Machine-learning estimates, not calculations

[ML-hybrid DFT (HSE06)] IGZO (No. 10), P_O-Zn_Ga, an ordered alloy (remark: shallow levels aren't counted): transition level above valence band (-1/-2) = 2.71 eV